Estimated by a model fitted to DFT

| compound | theory | remark | work of separation W_sep [J/m2] |
|---|---|---|---|
| YPt2(110)/BeTe(110) | surrogate r2SCAN+rVV10 | this method failed a lab check: work of separation | 1.5 |
| Be(0001)/hexagonal CdS(10-10) | surrogate r2SCAN+rVV10 | this method failed a lab check: work of separation | 0.92 |
| LaTe(100)/PdCu3(100) | surrogate r2SCAN+rVV10 | - | 2.13 |
| LaAlO3(10−10) (rhombohedral perovskite structure) with a La(111) overlayer | surrogate r2SCAN+rVV10 | this method failed a lab check: a work of adhesion's change between two substrates | 1.57 |
| Pm-3m TiIr3(111) on R32 Ni3S2(10-11) | surrogate r2SCAN+rVV10 | - | 2.85 |
| I4/m Nb5Te4(100) on Fm-3m SrF2(111) | surrogate r2SCAN+rVV10 | this method failed a lab check: work of separation | 0.16 |
| TmAu(110)/YGa2(0001) | surrogate r2SCAN+rVV10 | - | 2.36 |
| Zr2Se(010)/BaF2(111) | surrogate r2SCAN+rVV10 | this method failed a lab check: work of separation | 0.88 |